Values estimated by a neural network.

We ran ML-hybrid DFT (HSE06) on C34H28S2 (space group P-1) and found that its estimated minimum direct energy gap is 3.13 eV.